{"compound": "CuTi/amorphous hafnium oxide stack, with 7 interfacial O atoms per nm²", "method": "ML-r²SCAN", "remark": "a learned potential made the glass; this method failed a lab check", "EWF [eV]": 3.86}
{"compound": "amorphous Si-Zr-La-O-N (cation ratio Si:Zr:La = 66:19:15, N/(N+O) = 0.42)", "method": "ML-r2SCAN+rVV10", "remark": "a learned potential made the glass", "density ρ [g/cc]": 4.00}
{"compound": "OS5Sr6", "space_group": "#12", "system": "oxygen-site bromine", "method": "ML-HSE06", "remark": "further charges may be stable", "(+/0) level relative to the valence band maximum [eV]": 3.65}
{"compound": "AuCoGa8MoW6", "space_group": "#57", "method": "ML-r²SCAN", "predicted band gap [eV]": 0.00}
{"compound": "B2Mg3", "space_group": "#167", "system": "(11-23) surface plane", "method": "ML-r²SCAN", "work function Φ [eV]": 3.66}
{"compound": "Be3BiCu6I17Sn", "space_group": "#1", "system": "antisite copper on the beryllium sublattice", "method": "ML-r2SCAN+rVV10 with HSE06 band edges", "remark": "further charges may be stable", "(+/0) level relative to the valence band maximum [eV]": 0.09}
{"compound": "BiF56Rh7Sn8", "space_group": "#65", "system": "(151) surface plane", "method": "an ML model of the study of adsorption in HSE06 (starting from r2SCAN's structures)", "ΔE_H* (HSE06) [eV]": -1.51}
{"compound": "Ba5Bi2F20Re", "space_group": "#1", "method": "ML-r2SCANh", "predicted band gap [eV]": 3.54}
{"compound": "cubic YIr2(100)/cubic indium phosphide (111)A stack, lattice match 3", "method": "ML-r2SCAN+rVV10 with HSE06 band edges", "remark": "this method failed a lab check", "ΦBn [eV]": 0.45}
{"compound": "Mg2AgGa2", "space_group": "C2/m", "system": "(100) surface", "method": "ML-r²SCAN", "work function Φ [eV]": 3.81}
{"compound": "BaCeK2S4", "space_group": "#74", "system": "migration of the potassium interstitial, ion charge: 2, path: the easiest", "method": "ML-HSE06 on a learned potential's paths", "activation energy for migration [eV]": 0.29}
{"compound": "Mn7O8RhSr", "space_group": "#216", "method": "ML-r²SCAN", "electron effective mass [m₀]": 0.48}